In₂YS₃Cl₃O₉ [R3m], (In_S + S_In) defect complex, charge: 0 by ML-r²SCAN+rVV10 => formation energy of a pair of neighbouring anti-site defects 2.48 eV
GePIrRh [P21], Ir and P on each other's sites, charge: 0 by ML-r2SCAN => formation energy of a pair of neighbouring anti-site defects 2.66 eV
RuLaCa₂Ba [P4/mmm], (Ru_La + La_Ru) defect complex, charge: 0 by ML-r2SCAN => formation energy of a pair of neighbouring anti-site defects 3.40 eV
Ni₂₀Bi₃B₆ [Fm-3m], (Ni_Bi + Bi_Ni) defect complex, charge: 0 by ML-r2SCAN => formation energy of a pair of neighbouring anti-site defects 2.17 eV
Ga₉Y₅Li₂ [Amm2], (Ga_Li + Li_Ga) defect complex, charge: 0 by ML-r2SCAN => formation energy of a pair of neighbouring anti-site defects 0.86 eV
Pd₉V₂Te [P4/mmm], (Pd_Te + Te_Pd) defect complex, charge: 0 by ML-r2SCAN => formation energy of a pair of neighbouring anti-site defects 0.63 eV
RhYSr₃O₆ [R-3c], (Sr_Y + Y_Sr) defect complex, charge: 0 by ML-r2SCAN => formation energy of a pair of neighbouring anti-site defects 1.52 eV
InRh₂La [P6₃/mmc], (In_Rh + Rh_In) defect complex, charge: 0 by ML-r2SCAN => formation energy of a pair of neighbouring anti-site defects 1.32 eV
Ni₃CoSi₄ [P2₁/m], (Co_Ni + Ni_Co) defect complex, charge: 0 by ML-r2SCAN => formation energy of a pair of neighbouring anti-site defects 0.01 eV
AlPtCa [Pnma], (Al_Pt + Pt_Al) defect complex, charge: 0 by ML-r2SCAN => formation energy of a pair of neighbouring anti-site defects 1.60 eV
Sc4Ru7Si6 [Im-3m], Si and Ru on each other's sites, charge: 0 by ML-r2SCAN => formation energy of a pair of neighbouring anti-site defects 1.33 eV
Mg₅Y [Immm], (Mg_Y + Y_Mg) defect complex, charge: 0 by ML-r2SCAN => formation energy of a pair of neighbouring anti-site defects 0.68 eV